Rough figures, taken from calculations and perturbed at random

Crystal; Symmetry; System; Functional; Remark; Result
monoclinic hafnium oxide; -; Si_Hf–Sr_Hf center; approximate HSE; some electrons of Si_Hf–Sr_Hf(-4) may be the host's own; (2-/4-) level relative to the valence band maximum 5.59 eV
aluminum nitride; -; B_Al–N_i center; approximate HSE; -; (3+/2+) level relative to the valence band maximum -0.38 eV
cubic yttrium oxide; -; N_O–H_i center; approximate HSE; -; (0/2-) level relative to the valence band maximum 4.74 eV
gallium phosphide; -; S_P–Vac_Ga center; approximate HSE; -; (-/2-) level relative to the valence band maximum 1.23 eV
β-silicon nitride; -; Ge_Si–P_Si center; approximate HSE; "Ge_Si–P_Si(-3) has rearranged away from the named sites; some electrons of Ge_Si–P_Si(-3) may be the host's own"; (-/3-) level relative to the valence band maximum 5.46 eV
ordered Hf0.5Zr0.5O2; Pc; C_O–Sr_Hf center, ordered mixed crystal; approximate HSE; "C_O–Sr_Hf(+4) may not be converged; the host may rearrange around C_O–Sr_Hf(+2)"; (4+/2+) level relative to the valence band maximum 3.14 eV
monoclinic gallium oxide; -; C_O–Cl_O center; approximate HSE; "C_O–Cl_O(+5) may not be converged; the host may rearrange around C_O–Cl_O(+5)"; (5+/+) level relative to the valence band maximum 1.58 eV
gallium nitride; -; Fe_Ga–Vac_N center; approximate HSE; -; (3+/2+) level relative to the valence band maximum 0.11 eV
monoclinic zirconia; -; Mg_Zr–Y_Zr center; approximate HSE; "the host may rearrange around Mg_Zr–Y_Zr(+2); the host may rearrange around Mg_Zr–Y_Zr(+1)"; (2+/+) level relative to the valence band maximum -0.06 eV
A-type lanthanum oxide; -; Ge_La–N_O center; approximate HSE; "the host may rearrange around Ge_La–N_O(-2); some electrons of Ge_La–N_O(-4) may be the host's own"; (2-/4-) level relative to the valence band maximum 5.17 eV
alpha-alumina; -; C_Al–Y_Al center; approximate HSE; -; (0/-) level relative to the valence band maximum 5 eV
InGaZnO4; P2/m; vacancy of O next to interstitial H, an ordered alloy; approximate HSE; v_O–H_i(+3) may not be converged; (3+/+) level relative to the valence band maximum 1.64 eV
rhombohedral perovskite lanthanum aluminate; -; N_O–Vac_O center; approximate HSE; "N_O–v_O(+6) may not be converged; N_O–v_O(+5) may not be converged"; (6+/5+) level relative to the valence band maximum 0.34 eV
α-quartz silica; -; C_Si–F_O center; approximate HSE; -; (+/0) level relative to the valence band maximum 5.19 eV
silicon; -; N_Si–O_i center; approximate HSE; -; (+/0) level relative to the valence band maximum 0.33 eV
bixbyite In2O3; Ia-3; Ga on In's site next to interstitial F; approximate HSE; Ga_In–F_i can rearrange into a lower defect; (0/-) level relative to the valence band maximum 0.69 eV